crystal; space group; system; method; result
orthorhombic SrIn2SnN4(010) surface; No. 31; -; an ML model of the study of adsorption in HSE06+D4 (starting from r2SCAN's structures); N adsorption energy (HSE06+D4) 1.8 eV
rhombohedral La2Sc3(10-14) surface; No. 166; -; ML-RPBE; RPBE ΔE_ads(*H) -0.8 eV
tetragonal Mn2Al4CuIr3(116) surface; No. 119; -; an ML model of the study of adsorption in HSE06 (starting from r2SCAN's structures); HSE06 ΔE_ads(H) -0.7 eV
monoclinic Ba3Gd2YAl3O12(001) surface; No. 4; -; an ML model of the study of adsorption in HSE06 (starting from r2SCAN's structures); HSE06 ΔE_ads(F) -0.1 eV
triclinic C18H24N2O10S2(010) surface; No. 2; -; ML-RPBE; RPBE ΔE_ads(*N) 2.4 eV
monoclinic MgZn2Te3(001) surface; No. 9; -; an ML model of the study of adsorption in HSE06 (starting from r2SCAN+rVV10's structures); HSE06 ΔE_ads(S) 0.6 eV
cubic ScCu4Ag(110) surface; No. 216; -; an ML model of the study of adsorption in HSE06 (starting from r2SCAN's structures); HSE06 adsorption energy of OH -1.6 eV
cubic Ru2TiPt(110) surface; No. 225; -; an ML model of the study of adsorption in HSE06 (starting from r2SCAN's structures); HSE06 adsorption energy of CO -2.3 eV
Zr6AuGa; Pm-3; (111) surface; an ML model of the study of adsorption in HSE06 (starting from r2SCAN's structures); HSE06 ΔE_ads(O) -3.3 eV
hexagonal aluminum phosphide(11-22) surface; No. 194; -; ML-RPBE; ΔE_OH* (RPBE) -1.0 eV
TiCr2; I41/amd; (116) surface; an ML model of the study of adsorption in HSE06 (starting from r2SCAN's structures); HSE06 ΔE_ads(F) -2.4 eV
Ti3N4; Pm-3m; (111) surface; ML-RPBE; RPBE ΔE_ads(*H) -0.7 eV